Formula  Symmetry  System  Functional  Remark  Result
strontium yttrium oxide  Pnma, orthorhombic  v_Sr center, at the chemical potential limit most favorable to the defect  ML-r2SCAN with HSE06 band edges  further charges may be stable  energy of defect formation with the Fermi level at the gap centre -0.03 eV
Bi3SbO7  P-1  Bi vacancy, in the growth that favours it most  ML-r2SCAN with HSE06 band edges  further charges may be stable  energy of defect formation with the Fermi level at the gap centre 1.27 eV
ScAsSe4  I41/amd, tetragonal  Fe_Sc center  an ML model of the study of a defect (r2SCAN, against HSE06's band edges, with one trapped carrier's self-interaction removed)  further charges may be stable  energy of formation of the defect with the Fermi energy at the gap centre, in the growth limit that favours it 0.78 eV
RaNbAsO6  P-31c, trigonal  O_i center, at the chemical potential limit most favorable to the defect  ML-r2SCAN with HSE06 band edges  further charges may be stable  energy of defect formation with the Fermi level at the gap centre 2.05 eV
LaInO3  Pnma  interstitial Na  an ML model of the study of a defect (r2SCAN, against HSE06's band edges)  further charges may be stable  energy of formation of the defect with the Fermi energy at the gap centre, in the growth limit that favours it 2.43 eV
Ba3ZnPdO6  R-3c, rhombohedral  C_O center, at the chemical potential limit most favorable to the defect  ML-r2SCAN with HSE06 band edges  further charges may be stable  energy of defect formation with the Fermi level at the gap centre 7.49 eV
K3SnSe3  P21/c, monoclinic  v_Se center, at the chemical potential limit most favorable to the defect  ML-r2SCAN+rVV10 with HSE06 band edges  further charges may be stable  energy of defect formation with the Fermi level at the gap centre 0.73 eV
TbLuAg2Se4  Cmm2, orthorhombic  v_Lu center, at the chemical potential limit most favorable to the defect  ML-r2SCAN with HSE06 band edges  further charges may be stable  energy of defect formation with the Fermi level at the gap centre 0.05 eV
bixbyite lutetium oxide  -  Mg_Lu center, at the chemical potential limit most favorable to the defect  ML-r2SCAN with HSE06 band edges  further charges may be stable  energy of defect formation with the Fermi level at the gap centre 0.35 eV
PbBi2O5  R3  interstitial O, in the growth that favours it most  ML-r2SCAN with HSE06 band edges  further charges may be stable  energy of defect formation with the Fermi level at the gap centre 1.23 eV
MgIn2S4  Fd-3m  S vacancy, in the growth that favours it most  ML-r2SCAN with HSE06 band edges  further charges may be stable  energy of defect formation with the Fermi level at the gap centre 0.99 eV
BaP10  Cmc21, orthorhombic  N_P center, at the chemical potential limit most favorable to the defect  ML-r2SCAN with HSE06 band edges  further charges may be stable  energy of defect formation with the Fermi level at the gap centre 1.17 eV